1. monoclinic As2Se3 (010)/α-W (110): ML-r2SCAN+rVV10 (remark: this method failed a lab check) work of separation 2.6 J/m²
2. fcc Co (100)/cubic ScAl3 (100), lattice match 2: ML-r2SCAN+rVV10 (remark: this method failed a lab check) work of separation 3.8 J/m²
3. tetragonal TeO2 (101)/cubic CoCr2O4 (100): ML-r2SCAN+rVV10 (remark: this method failed a lab check) work of separation 1.6 J/m²
4. cubic BaZrO3 (100)/hexagonal CuAlO2 (10-10): ML-r2SCAN+rVV10 (remark: this method failed a lab check) work of separation 1.0 J/m²
5. cubic LiCl (100)/tetragonal CdZnTe2 (100) [zincblende (110)], lattice match 2: ML-r2SCAN+rVV10 (remark: this method failed a lab check) work of separation 0.1 J/m²
6. tetragonal TaAs (001)/α-SrTa2O6 (100): ML-r2SCAN+rVV10 (remark: this method failed a lab check) work of separation 1.9 J/m²
7. cubic KMgF3 (100)/cubic CsPbBr3 (100): ML-r2SCAN+rVV10 (remark: this method failed a lab check) work of separation 0.4 J/m²
8. rhombohedral MgCN2 (01-12)/tetragonal LaCuOS (101), lattice match 2: ML-r2SCAN+rVV10 (remark: this method failed a lab check) work of separation 0.7 J/m²